Crystal	Symmetry	Method	Remark	Highest zone-center phonon [cm⁻¹]
Np2O5	P2/c	ML-r²SCAN+U	without LO-TO splitting	734
NiPt(SN)6	Fm-3m	ML-r2SCAN meta-GGA	without LO-TO splitting	1460
YTe8MoIr2	Cm	ML-r2SCAN meta-GGA	without LO-TO splitting	226
Ba3Ra3LuInO9	P-1	ML-r²SCANh	without LO-TO splitting	579
SrSe3	Pc	ML-r²SCAN+rVV10	without LO-TO splitting	249
Mo2InScO8	P-3m1	ML-r²SCAN+U	without LO-TO splitting	990
Pb2Cu7(AsO4)6	P-1	ML-r2SCAN meta-GGA	without LO-TO splitting	884
W2Ta2O11	C2/m	ML-r²SCAN+U	without LO-TO splitting	1048
Ca2CdP2O8	P2_1/c	ML-r²SCAN+U	without LO-TO splitting	1123
TaAcO4	Cmc2_1	ML-r2SCAN meta-GGA	without LO-TO splitting	846
Sn8Rh3Ba3	Immm	ML-r2SCAN meta-GGA	without LO-TO splitting	190
SmRb3Sb2	Pccm	ML-r²SCAN+rVV10	without LO-TO splitting	162